Surrogate-model predictions

Q: What does ML-HSE06 give for a C atom occupying an O site paired with a vacancy on the Ge site in quartz-type GeO2 (remark: shallow levels aren't counted)?
A: The position of the +2/+1 level above the VBM is 2.72 eV.

Task: estimate the ML-predicted HSE06 result for the Si_O substitutional defect and a single Sn vacancy side by side in rutile SnO2 (P42/mnm) (remark: shallow levels aren't counted).
Answer: +4/+3 level, VBM-referenced 1.18 eV